Surrogate-model predictions

C2/m Pt3Si(11-1)/P63/mmc MnAs(10-10) stack
functional: surrogate r2SCAN+rVV10
W_sep: 2.29 J m⁻²

Imm2 SrSi6N8(100)/P2/c MgWO4(010) stack
functional: surrogate r2SCAN+rVV10
W_sep: 1.91 J m⁻²

Pm-3m ScPt(111)/P63/mcm Zr5Ge3(0001) stack
functional: surrogate r2SCAN+rVV10
W_sep: 3.74 J m⁻²

I4/mmm BaO2(001)/I-42d CuBSe2(101) stack
functional: surrogate r2SCAN+rVV10
W_sep: 0.52 J m⁻²

Pnma Cr3C(010)/P-3m1 La2O2S(0001) stack
functional: surrogate r2SCAN+rVV10
remark: this method failed a lab check: work of separation
W_sep: 2.2 J m⁻²

I4/mmm VNi3(001) on Pmmn Ag3Sn(001)
functional: surrogate r2SCAN+rVV10
W_sep: 2.97 J m⁻²

I-42m Cu2CdSiTe4(001)/Pnnm In4Se3(010) stack
functional: surrogate r2SCAN+rVV10
W_sep: 0.23 J m⁻²

Pm-3m Cu3Au(110)/P4/nmm SrHCl(001) stack
functional: surrogate r2SCAN+rVV10
remark: this method failed a lab check: work of separation
W_sep: 0.46 J m⁻²

Im-3m W(110) on F-43m CdS(100)
functional: surrogate r2SCAN+rVV10
remark: this method failed a lab check: work of separation
W_sep: 2.55 J m⁻²

Ca(001) bonded to NaF(110) (rock salt structure)
functional: surrogate r2SCAN+rVV10
remark: this method failed a lab check: a work of adhesion's change between two substrates
W_sep: 0.71 J m⁻²

Pn-3m Cu2O(110)/I-42d CuAlTe2(110) stack
functional: surrogate r2SCAN+rVV10
W_sep: 1.21 J m⁻²

I-4 Ti3Ge(101)/P63/mmc Ti3Al(0001) stack
functional: surrogate r2SCAN+rVV10
W_sep: 3.79 J m⁻²

Fm-3m VN(100)/P63/mmc AlTi4N3(0001) stack
functional: surrogate r2SCAN+rVV10
W_sep: 4.19 J m⁻²

Pm-3n Mo3Si(110)/P3121 BeF2(10-10) stack
functional: surrogate r2SCAN+rVV10
remark: this method failed a lab check: work of separation
W_sep: 0.96 J m⁻²

R-3m YOF(01-12)/P-3m1 La2O3(0001) stack
functional: surrogate r2SCAN+rVV10
W_sep: 1.96 J m⁻²

R-3m PtTe(0001) on R-3m Sr2NI(0001)
functional: surrogate r2SCAN+rVV10
remark: this method failed a lab check: work of separation
W_sep: 0.25 J m⁻²

P63/mmc Hf3Al3C5(0001)/R-3m AgScO2(0001) stack
functional: surrogate r2SCAN+rVV10
remark: this method failed a lab check: work of separation
W_sep: 2.53 J m⁻²

Pbam Bi2Al4O9(001) on P63/mmc Li3P(0001)
functional: surrogate r2SCAN+rVV10
W_sep: 0.97 J m⁻²

Fm-3m YSe(100) on Fd-3m MgAl2O4(100)
functional: surrogate r2SCAN+rVV10
remark: this method failed a lab check: work of separation
W_sep: 1.94 J m⁻²

Ag(111) bonded to WC-terminated W2C(110) (ζ-Fe2N structure)
functional: surrogate r2SCAN+rVV10
remark: this method has passed no lab check, and failed one on pairs that react
W_sep: 2.34 J m⁻²

Pn-3m Cu2O(110)/Ibam SiSe2(010) stack
functional: surrogate r2SCAN+rVV10
W_sep: 0.74 J m⁻²

Fm-3m DyH2(111)/Pm-3m HoTl(100) stack
functional: surrogate r2SCAN+rVV10
W_sep: 1.72 J m⁻²

I-42d AgAlTe2(110)/F-43m ZnTe(110) stack
functional: surrogate r2SCAN+rVV10
W_sep: 0.85 J m⁻²

P4/mbm Ta3B2(110)/Fm-3m ThGe(100) stack
functional: surrogate r2SCAN+rVV10
W_sep: 3.14 J m⁻²